These calculated values have been blurred a little, so none is exact

formula; system; functional; result
Hf0.5Zr0.5O2 in hafnia's polar orthorhombic form, with Hf and Zr in alternate (001) planes; substitutional La on the Zr site paired with the O vacancy at nearest-neighbour distance; approximate HSE06; transition level above valence band (-1/-3) 5.1 eV
cubic BN; extra, interstitial H atom; approximate HSE06; transition level above valence band (0/-1) 4.08 eV
hexagonal La2O3; Y substituting for La with substitutional Y on the La site as its nearest neighbour; approximate HSE06; transition level above valence band (+1/0) 0.59 eV
diamond; S_C substitution; approximate HSE06; +2/+1 thermodynamic level below the CBM 3.56 eV